Q: What does ML-DFT-r2SCAN give for Lu2RhSc2 (space group P4/mbm)?
A: The best-axis ρλ is 19 ×10⁻¹⁶ Ω m².

Q: What does ML-DFT-r2SCAN give for As9Mn3Ni19 (space group P-3m1)?
A: The net spin moment is 0.00 μ_B/atom.